Estimates, from a fitted model

For each compound: ML-estimated band gap [eV]; ML-estimated incompressibility [GPa]; ML-estimated static permittivity; ML-estimated thermal conductivity [W/(m K)]; ML-estimated volume per atom V₀ [Å³]
Cs2NbAgTe4 1.44 13.7 8.5 0.61 40.5
Rb2NaVS4 2.18 19.2 8.2 0.92 28.8
ScInZn2O5 3.54 158 11.5 10.6 12.22
CsLiWO4 5.15 21.8 6.0 1.47 19.17
BaZrS0.41Se2.59 1.29 60 56 0.88 27.4
Ca2Ta4O11 3.88 148 34.4 3.45 12.42
Pnma EuHoCuS3 1.89 59 14.0 1.37 21.6
AlO0.1Sb0.9 1.06 59 14.5 7.3 26.9